{"compound": "Fe3Ni10AgPt3Rh", "space_group": "C2/m", "method": "ML-r²SCAN", "B_0 [GPa]": 208}